At the ML-DFT (r2SCAN) level, Co₂LaSi₂ in I4/mmm shows a resistivity times mean free path along worst axis of 18.2 ×10⁻¹⁶ Ω m².
According to ML-DFT (r2SCAN), ZrHf₅Y₂Ba₂N₇ in Cmcm has a resistivity times mean free path along worst axis of 60 ×10⁻¹⁶ Ω m².
According to ML-DFT (r2SCAN), Co2Si-type SnPd₂ has a resistivity times mean free path along worst axis of 18.4 ×10⁻¹⁶ Ω m².
At the ML-DFT (r2SCAN) level, V₂B₂C in R-3m shows a resistivity times mean free path along worst axis of 14.6 ×10⁻¹⁶ Ω m².
At the ML-DFT (r2SCAN) level, MnFe3Co4 in Cmm2 shows a resistivity times mean free path along worst axis of 13.8 ×10⁻¹⁶ Ω m².
According to ML-DFT (r2SCAN), HoInTe₂Pt₆ in P6₃/mmc has a resistivity times mean free path along worst axis of 37.4 ×10⁻¹⁶ Ω m².
At the ML-DFT (r2SCAN) level, Nb₄Hf₂C₃Ge₃ in C2/c shows a resistivity times mean free path along worst axis of 21.5 ×10⁻¹⁶ Ω m².
At the ML-DFT (r2SCAN) level, La5Sn2Bi in I4/mcm shows a resistivity times mean free path along worst axis of 60 ×10⁻¹⁶ Ω m².
According to ML-DFT (r2SCAN), Pt₁₄Co₇Al₁₆LaSr₂ in R3m has a resistivity times mean free path along worst axis of 48.7 ×10⁻¹⁶ Ω m².
According to ML-DFT (r2SCAN), Au₅Cu₄Ti₆Zr₆ in P4mm has a resistivity times mean free path along worst axis of 64 ×10⁻¹⁶ Ω m².
At the ML-DFT (r2SCAN) level, AuIr₃Y₂Si₄ in P-4m2 shows a resistivity times mean free path along worst axis of 50 ×10⁻¹⁶ Ω m².
According to ML-r2SCAN+rVV10, Sc3LaNi2 in C2/m has a resistivity times mean free path along worst axis of 34.9 ×10⁻¹⁶ Ω m².
At the ML-DFT (r2SCAN) level, Ga₃CuLa₂ in P-6m2 shows a resistivity times mean free path along worst axis of 28.8 ×10⁻¹⁶ Ω m².
According to ML-DFT (r2SCAN), CaMn₂ in I4/mmm has a resistivity times mean free path along worst axis of 64 ×10⁻¹⁶ Ω m².
At the ML-DFT (r2SCAN) level, Pd₂LaO₄ in I4₁/a shows a resistivity times mean free path along worst axis of 127 ×10⁻¹⁶ Ω m².
According to ML-DFT (r2SCAN), Os₂VAlY in R-3m has a resistivity times mean free path along worst axis of 23.5 ×10⁻¹⁶ Ω m².